compound  theory  valence offset (film less substrate) [eV]
hexagonal InN(11-20)/hexagonal Al$_5$C$_3$N(0001) interface  ML-r2SCAN+rVV10 with HSE06 band edges  -0.47
C2/m ZnV2O6(201) on P4mm BaTiO3(100)  ML-r2SCAN+rVV10 with HSE06 band edges  -1.04
F-43m AlP(110) on Cmcm CaPtO3(110)  ML-r2SCAN+rVV10 with HSE06 band edges  -0.19
trigonal GaPO$_4$(0001)/hexagonal Na$_3$Sb(10-10) interface  ML-r2SCAN+rVV10 with HSE06 band edges  -4.49